Machine-learning estimates, not calculations

According to ML-predicted r2SCAN+rVV10, Y$_{2}$SiO$_{5}$($\bar{1}$11) (X2 oxyorthosilicate type) covered by V(110) (remark: this method failed a lab check: a work of adhesion's change between two substrates) has a work of separation of 1.6 J/m².

At the ML-predicted r2SCAN+rVV10 level, the BaSnO$_{3}$(110)/TiS$_{3}$(001) interface shows a work of separation of 0.4 J/m².

At the ML-predicted r2SCAN+rVV10 level, the YRh$_{2}$(100)/Ni$_{3}$Sn$_{4}$(100) interface shows a work of separation of 3.8 J/m².

At the ML-predicted r2SCAN+rVV10 level, the FePt(101)/Nb(110) interface shows a work of separation of 4.6 J/m².

At the ML-predicted r2SCAN+rVV10 level, the Se(10$\bar{1}$0)/SrMg$_{2}$Bi$_{2}$(0001) interface shows a work of separation of 0.6 J/m².

At the ML-predicted r2SCAN+rVV10 level, the YbIn(111)/TaRu(101) interface shows a work of separation of 3 J/m².

According to ML-predicted r2SCAN+rVV10, the TaN(10$\bar{1}$0) [P$\bar{6}$m2]/tetragonal ZrO$_{2}$(001) interface (remark: this method failed a lab check: work of separation) has a work of separation of 0.8 J/m².

At the ML-predicted r2SCAN+rVV10 level, P213 PtAl(100) on Pm-3n W(100) shows a work of separation of 4.8 J/m².

According to ML-predicted r2SCAN+rVV10, the Co$_{2}$FeAl(110)/Sb$_{2}$AsS$_{2}$(20$\bar{1}$) interface (remark: this method failed a lab check: work of separation) has a work of separation of 1.6 J/m².

At the ML-predicted r2SCAN+rVV10 level, the Pt$_{2}$Si(112)/PtF$_{4}$(110) interface (remark: this method failed a lab check: work of separation) shows a work of separation of 1.3 J/m².

According to ML-predicted r2SCAN+rVV10, the Cu$_{2}$HgSiSe$_{4}$(110)/CaO(100) interface has a work of separation of 0.4 J/m².

According to ML-predicted r2SCAN+rVV10, the Mg(10$\bar{1}$0)/MnIr(101) interface has a work of separation of 2.7 J/m².